{"compound": "(101) TaNdO₄ surface", "space_group": "I4₁/a, no. 88", "system": "from the bulk band edges", "method": "ML-DFT-HSE06", "remark": "4f levels left out", "valence band maximum below the vacuum level [eV]": 6.41}
{"compound": "K2RhCOBr5", "space_group": "Pnma", "system": "(011) surface, from the bulk band edges", "method": "ML-DFT-HSE06", "valence band maximum below the vacuum level [eV]": 6.66}
{"compound": "(100) NbAlPtO₆ surface", "space_group": "P1̄, no. 2", "system": "from the bulk band edges", "method": "ML-DFT-HSE06", "valence band maximum below the vacuum level [eV]": 8.22}
{"compound": "LiScIn4S8", "space_group": "R3m", "system": "(0001) surface, from the bulk band edges", "method": "ML-DFT-HSE06", "valence band maximum below the vacuum level [eV]": 6.30}
{"compound": "MgZrNi2Bi2", "space_group": "I-42d", "system": "(110) surface, from the bulk band edges", "method": "ML-DFT-r2SCAN", "valence band maximum below the vacuum level [eV]": 3.87}
{"compound": "Na3NbO4", "space_group": "Pmn21", "system": "(010) surface, from the bulk band edges", "method": "ML-DFT-r2SCAN", "valence band maximum below the vacuum level [eV]": 5.59}
{"compound": "Sr3Ga(BO3)3", "space_group": "P1", "system": "(110) surface, from the bulk band edges", "method": "ML-DFT-r2SCAN", "valence band maximum below the vacuum level [eV]": 5.59}
{"compound": "Na2ZnCl4", "space_group": "Pna21", "system": "(100) surface, from the bulk band edges", "method": "ML-r2SCAN+rVV10", "valence band maximum below the vacuum level [eV]": 7.52}